Rough figures, taken from calculations and perturbed at random

When the Hf-on-Al substitution as a nearest neighbour of substitutional C on the O site in alpha-Al2O3 is calculated with approximate HSE06, the reaction energy gain for C_O(-1) + Hf_Al(+1) → C_O–Hf_Al(0) is 1.23 eV.
When interstitial F beside a F_i interstitial in wurtzite GaN [P63mc] is calculated with approximate HSE06 (remark: F_i can rearrange into a lower defect), the complex binding energy, F_i(-1) + F_i(-1) → F_i–F_i(-2) is -0.22 eV.
We ran approximate HSE06 on the B-on-Si substitution immediately neighbouring Pt substituting for Si in silicon and found that its binding energy (positive if they attract) (B_Si(-1) + Pt_Si(+1) → B_Si–Pt_Si(0)) is 0.4 eV.
When C at a Si site paired with a S_O substitution in α-quartz SiO2 [P3221] is calculated with approximate HSE06 (remark: C_Si–S_O can rearrange into a lower defect), the binding energy of the neutral pair is 1.37 eV.
When a complex of Sc substituting for Hf and a Ti atom occupying a Hf site in HfZrO4 [Pc] (an ordered alloy) is calculated with approximate HSE06, the binding energy with the Fermi level at mid-gap is -0.11 eV.
When aluminum in place of one germanium atom paired with substitutional fluorine on the oxygen sublattice in quartz-type GeO2 is calculated with approximate HSE06, the binding energy (positive if they attract) (Al_Ge(0) + F_O(+1) → Al_Ge–F_O(+1)) is 0.31 eV.
We ran approximate HSE06 on Ba on Hf's site next to Ca on Hf's site in monoclinic HfO2 (remark: the host may rearrange around Ba_Hf–Ca_Hf(-2); the host may rearrange around Ba_Hf(0)) and found that its energy released by the reaction Ba_Hf(0) + Ca_Hf(-2) → Ba_Hf–Ca_Hf(-2) is 0.86 eV.
We ran approximate HSE06 on a complex of Cl replacing a S atom and F on the S site in bulk 2H-MoS2 and found that its binding energy for E_F pinned at the conduction band's bottom is 0.47 eV.
We ran approximate HSE06 on one Nb atom in place of a host Ti atom as a nearest neighbour of the Sr vacancy in tetragonal SrTiO3 (remark: sensitive to the host's soft mode; the perfect host can distort, which the reference lacks; the host may rearrange around Nb_Ti–v_Sr(+2); a lower state of Nb_Ti–v_Sr(+2) may be missing; the host may rearrange around v_Sr(0)) and found that its binding energy for E_F pinned at the host's own trapped hole's level is 0.37 eV.
We ran approximate HSE06 on an O atom at an interstitial site beside P on the Ge site in germanium and found that its binding energy for P_Ge(+1) + O_i(0) → P_Ge–O_i(+1) is 0.35 eV.
When beryllium substituting for gallium next to a silicon atom occupying a gallium site in CuAu-type InGaAs2 (an ordered alloy) is calculated with approximate HSE06 (remark: Be_Ga–Si_Ga(0) can rearrange into a lower defect), the binding energy (positive if they attract) (between neutral defects) is 1.62 eV.
When N on the O site beside a F_O substitution in zircon, ZrSiO4 is calculated with approximate HSE06, the binding energy (positive if they attract) (between neutral defects) is 4.05 eV.